Estimated by a model fitted to DFT

Q: What does ML-estimated r2SCAN+rVV10 give for Fdd2 Y3Ge5(001) on Pm-3m LaPd3(100)?
A: The separation work is 3.83 J/m2.

Q: What does ML-estimated r2SCAN+rVV10 give for zinc selenide (110) with a KErS$_2$(10-14) overlayer?
A: The separation work is 0.5 J/m2.

Q: What does ML-estimated r2SCAN+rVV10 give for P63/mmc Be(0001) on Fdd2 Sr3As4(010) (remark: this method failed a lab check: work of separation)?
A: The separation work is 1.15 J/m2.

Task: estimate the ML-estimated r2SCAN+rVV10 result for Co(0001) on B-ended AlB2(0001) (aluminium diboride structure) (remark: this method has passed no lab check, and failed one on pairs that react).
Answer: ideal work of separation (W$_{sep}$) 4.15 J/m2